Q: What does ML-r2SCAN with HSE06 band edges give for YPt2/c-BN(001) (remark: this method failed a lab check)?
A: The E_F − E_v at the interface is 2.08 eV.

Q: What does ML-r2SCAN with HSE06 band edges give for WIr/Si(001), with interfacial Te (remark: this method failed a lab check)?
A: The E_F − E_v at the interface is 0.68 eV.

Q: What does ML-r2SCAN with HSE06 band edges give for Y2Au on Ga2AsSb(001) (remark: this method failed a lab check)?
A: The E_F − E_v at the interface is 0.59 eV.

Q: What does ML-r2SCAN with HSE06 band edges give for PtSn on InGaAs2(001) (remark: this method failed a lab check)?
A: The E_F − E_v at the interface is 0.48 eV.

Task: estimate the ML-r2SCAN with HSE06 band edges result for VH2 on H-terminated diamond(111) (remark: this method failed a lab check).
Answer: E_F − E_v at the interface 0.57 eV

Q: What does ML-r2SCAN with HSE06 band edges give for YPb3/ZnTe(001) (remark: this method failed a lab check)?
A: The E_F − E_v at the interface is 1.15 eV.

Q: What does ML-r2SCAN with HSE06 band edges give for TiAl2 on ZnS(001) (remark: this method failed a lab check)?
A: The E_F − E_v at the interface is 2.34 eV.

Task: estimate the ML-r2SCAN with HSE06 band edges result for NbAu2/ZnSe(001) (remark: this method failed a lab check).
Answer: E_F − E_v at the interface 1.14 eV

Task: estimate the ML-r2SCAN with HSE06 band edges result for Rh2Si on AlGaN2(000-1) (remark: this method failed a lab check).
Answer: E_F − E_v at the interface 2.23 eV

Task: estimate the ML-r2SCAN with HSE06 band edges result for Zr2Ag/ZnO(0001) (remark: this method failed a lab check).
Answer: E_F − E_v at the interface 2.99 eV

Task: estimate the ML-r2SCAN with HSE06 band edges result for Cu2Sb/Si(111) (remark: this method failed a lab check).
Answer: E_F − E_v at the interface 0.54 eV

Task: estimate the ML-r2SCAN with HSE06 band edges result for LaPd3/InGaP2(001) (remark: this method failed a lab check).
Answer: E_F − E_v at the interface 0.95 eV

Q: What does ML-r2SCAN with HSE06 band edges give for Ti3SiC2/Si(001) (remark: this method failed a lab check)?
A: The E_F − E_v at the interface is 0.75 eV.

Q: What does ML-r2SCAN with HSE06 band edges give for InBi/diamond(110) (remark: this method failed a lab check)?
A: The E_F − E_v at the interface is 1.15 eV.

Task: estimate the ML-r2SCAN with HSE06 band edges result for ScCu2Ga/CdS(10-10) (remark: this method failed a lab check).
Answer: E_F − E_v at the interface 2.21 eV

Q: What does ML-r2SCAN with HSE06 band edges give for V3B2/Si(001), with interfacial Mg (remark: this method failed a lab check)?
A: The E_F − E_v at the interface is 0.68 eV.